Surrogate-model predictions

| formula | theory | remark | work of separation [J m-2] |
|---|---|---|---|
| orthorhombic Ru<sub>5</sub>Si<sub>3</sub> (010)/L10 NbIr (100) interface | ML-r²SCAN+rVV10 | - | 4.8 |
| trigonal Co<sub>2</sub>AlSi<sub>2</sub> (0001)/orthorhombic Ru<sub>2</sub>Si (010) interface | ML-r²SCAN+rVV10 | - | 3.8 |
| Fm-3m Th(100) on Cmcm NbB(010) | ML-r²SCAN+rVV10 | - | 3.4 |
| tetragonal MnIr (112)/fcc Co (100) interface | ML-r²SCAN+rVV10 | - | 4.3 |
| bcc Cr (100)/MoSi2-type TaNi<sub>2</sub> (112) interface | ML-r²SCAN+rVV10 | - | 4 |
| orthorhombic PtSi (100)/cubic SnF<sub>3</sub> (111) interface | ML-r²SCAN+rVV10 | this method failed a lab check: work of separation | 1.1 |
| cubic LaMg (110)/monoclinic BiVO<sub>4</sub> (11-1) interface | ML-r²SCAN+rVV10 | this method failed a lab check: work of separation | 2.7 |
| hexagonal Sr (10-10)/hexagonal ScTe (10-10) interface | ML-r²SCAN+rVV10 | - | 0.8 |
| Im-3m Cr(100) on P-3m1 MgBr2(0001) | ML-r²SCAN+rVV10 | this method failed a lab check: work of separation | 0.2 |
| orthorhombic RuB<sub>2</sub> (100)/rhombohedral AlF<sub>3</sub> (0001) interface | ML-r²SCAN+rVV10 | this method failed a lab check: work of separation | 1 |
| tetragonal Cu₂ZnGeS₄(001)/4H SiC(112̄0) | ML-r²SCAN+rVV10 | - | 1.4 |
| cubic Si (111)/rhombohedral RbDyO<sub>2</sub> (10-14) interface | ML-r²SCAN+rVV10 | - | 1.4 |
| α-Ta (110)/hexagonal Hf (0001) interface | ML-r²SCAN+rVV10 | - | 4.3 |
| α-Ti<sub>3</sub>AlC<sub>2</sub> (0001)/hexagonal WC (10-11) interface | ML-r²SCAN+rVV10 | - | 4.9 |
| tetragonal CoSn<sub>2</sub> (110)/hexagonal ZrNi<sub>3</sub> (0001) interface | ML-r²SCAN+rVV10 | - | 3.3 |
| monoclinic MoO<sub>2</sub> (010)/orthorhombic AlInN<sub>2</sub> (010) [wurtzite (10-10)] interface | ML-r²SCAN+rVV10 | this method failed a lab check: work of separation | 1.3 |